Machine-learning estimates, not calculations

At the surrogate r²SCAN+rVV10 level, a film of Al(110) (Fm-3m) on La2O2Se(0001) (P-3m1) (remark: this method failed a lab check: work of separation) shows an interfacial work of separation of 1.04 J m⁻².
At the surrogate r²SCAN+rVV10 level, Ir(111) on YVO4(110) (remark: this method failed a lab check: a work of adhesion's change between two substrates) shows an interfacial work of separation of 0.97 J m⁻².